Q: What does ML-r²SCAN+D3 give for amorphous Si21Sb18Te47As14 (remark: a learned potential made the glass)?
A: The ΔE_f is 0.03 eV/atom.

Task: estimate the ML-r²SCAN+D3 result for a-As0.18Sb0.08Se0.62S0.12 (remark: a learned potential made the glass).
Answer: ΔE_f -0.01 eV/atom

Q: What does ML-r²SCAN+D3 give for a-Ge0.03As0.32Se0.65 (remark: a learned potential made the glass)?
A: The ΔE_f is -0.03 eV/atom.

Task: estimate the ML-r²SCAN+D3 result for a-Si–Te (25 at.% Si and 75 at.% Te) (remark: a learned potential made the glass).
Answer: ΔE_f 0.04 eV/atom

Task: estimate the ML-r²SCAN+D3 result for a-Ge0.11Si0.35Se0.39S0.15 (remark: a learned potential made the glass).
Answer: ΔE_f -0.30 eV/atom

Task: estimate the ML-r²SCAN+D3 result for a-Ge0.24As0.31Te0.45 (remark: a learned potential made the glass).
Answer: ΔE_f 0.09 eV/atom

Q: What does ML-r²SCAN+D3 give for amorphous Ge23Ga11S27Te39 (remark: a learned potential made the glass)?
A: The ΔE_f is -0.19 eV/atom.

Q: What does ML-r2SCAN meta-GGA give for a-Si0.56Mg0.44O1.56 (remark: a learned potential made the glass)?
A: The ΔE_f is -2.92 eV/atom.

Q: What does ML-r2SCAN meta-GGA give for a-AlYSiOxNy (Al:Y:Si = 44:31:25, O:N = 60:40) (remark: a learned potential made the glass)?
A: The ΔE_f is -2.50 eV/atom.

Task: estimate the ML-r²SCAN+D3 result for a-Ge0.06Si0.05As0.18S0.71 (remark: a learned potential made the glass).
Answer: ΔE_f -0.15 eV/atom

Q: What does ML-r²SCAN+D3 give for a-Ge0.3As0.15Se0.55 (remark: a learned potential made the glass)?
A: The ΔE_f is -0.11 eV/atom.

Task: estimate the ML-r2SCAN meta-GGA result for a-SiLaOxNy (Si:La = 92:8, O:N = 80:20) (remark: a learned potential made the glass).
Answer: ΔE_f -2.53 eV/atom

Q: What does ML-r2SCAN meta-GGA give for amorphous Ti58Ta28Pt9Y5 oxide (remark: a learned potential made the glass)?
A: The ΔE_f is -2.69 eV/atom.

Q: What does ML-r2SCAN meta-GGA give for a-Si0.88Ti0.06Mg0.06O1.94 (remark: a learned potential made the glass)?
A: The ΔE_f is -2.92 eV/atom.

Task: estimate the ML-r2SCAN meta-GGA result for non-crystalline La-doped SiO2 (1 cation % La) (remark: a learned potential made the glass).
Answer: ΔE_f -2.93 eV/atom

Q: What does ML-r²SCAN+D3 give for amorphous Si25As4S71 (remark: a learned potential made the glass)?
A: The ΔE_f is -0.49 eV/atom.

Q: What does ML-r2SCAN meta-GGA give for a-SiTiYOxNy (Si:Ti:Y = 85:9:6, O:N = 91:9) (remark: a learned potential made the glass)?
A: The ΔE_f is -2.78 eV/atom.

Q: What does ML-r2SCAN meta-GGA give for a-Y0.5Si0.33Al0.17O1.665 (remark: a learned potential made the glass)?
A: The ΔE_f is -3.42 eV/atom.

Q: What does ML-r²SCAN+D3 give for a-Ga0.07Ge0.22Se0.71 (remark: a learned potential made the glass)?
A: The ΔE_f is -0.20 eV/atom.

Q: What does ML-r²SCAN+D3 give for a-Ge0.38As0.3Se0.32 (remark: a learned potential made the glass)?
A: The ΔE_f is -0.02 eV/atom.

Task: estimate the ML-r²SCAN+D3 result for a-Ge0.09Si0.45Se0.46 (remark: a learned potential made the glass).
Answer: ΔE_f -0.23 eV/atom

Task: estimate the ML-r²SCAN+D3 result for amorphous Sb70Ge8Se22 (remark: a learned potential made the glass).
Answer: ΔE_f -0.02 eV/atom

Q: What does ML-r2SCAN meta-GGA give for a-GeAlScOxNy (Ge:Al:Sc = 50:33:17, O:N = 66:34) (remark: a learned potential made the glass)?
A: The ΔE_f is -2.07 eV/atom.

Q: What does ML-r²SCAN+D3 give for a-Si0.2Sb0.06Te0.74 (remark: a learned potential made the glass)?
A: The ΔE_f is 0.05 eV/atom.

Q: What does ML-r²SCAN+D3 give for amorphous As38Se9Te53 (remark: a learned potential made the glass)?
A: The ΔE_f is 0.11 eV/atom.

Q: What does ML-r²SCAN+D3 give for a-Be0.3Si0.07S0.63 (remark: a learned potential made the glass)?
A: The ΔE_f is -0.98 eV/atom.

Q: What does ML-r2SCAN meta-GGA give for a-SrSiOxNy (Sr:Si = 50:50, O:N = 73:27) (remark: a learned potential made the glass)?
A: The ΔE_f is -2.62 eV/atom.

Q: What does ML-r2SCAN meta-GGA give for amorphous La65Si27Al8 oxynitride with 12% N (remark: a learned potential made the glass)?
A: The ΔE_f is -3.21 eV/atom.

Q: What does ML-r²SCAN+D3 give for a-Ge0.12Si0.08As0.2Se0.34S0.26 (remark: a learned potential made the glass)?
A: The ΔE_f is -0.21 eV/atom.

Task: estimate the ML-r2SCAN meta-GGA result for a-Ge0.84Y0.16O1.92 (remark: a learned potential made the glass).
Answer: ΔE_f -2.31 eV/atom

Q: What does ML-r2SCAN meta-GGA give for a-Si0.96Mg0.04O1.96 (remark: a learned potential made the glass)?
A: The ΔE_f is -2.92 eV/atom.

Q: What does ML-r2SCAN meta-GGA give for amorphous Al39Y33La14Ga14 oxide (remark: a learned potential made the glass)?
A: The ΔE_f is -3.30 eV/atom.